Neural-network predictions for real and hypothetical materials (not first-principles results)

| Crystal | Space group | Case | Method | Remark | Result |
|---|---|---|---|---|---|
| TiSe₂–monolayer SnS interface | - | - | ML-r2SCAN+rVV10 | - | work of separation without relaxation 0.35 J/m^2 |
| PdBi₂–monolayer SnO interface | - | - | ML-r2SCAN+rVV10 | - | work of separation without relaxation 0.25 J/m^2 |
| Au₅Sr₃ | Cmcm | (001)-oriented surface | ML-r2SCAN | - | work function φ 3.04 eV |
| As₃Ga₅In₅S₆Sb₃ | Pmc2₁ | - | ML-r2SCAN | - | electronic part of the relative permittivity at the r²SCAN level 9.1 |
| interface between Ta₅Si₃ and AlGaAs₂(001) | - | - | ML-r2SCAN with HSE06 band edges | this method failed a lab check | Φ_Bn 0.90 eV |
| Fe₇Rh₄Zn | P4/mmm | - | ML-r2SCAN | - | formation energy from the elements -0.19 eV/atom |
| amorphous 38SrO-38SiO₂-24MgO (mol%) | - | - | ML-r2SCAN | a learned potential made the glass | estimated band gap including tail states 4.15 eV |
| ordered Ba₀.₅Sr₀.₅AgSeF | Cc | - | ML-HSE06 | - | clamped-ion dielectric permittivity ε(∞) 4.87 |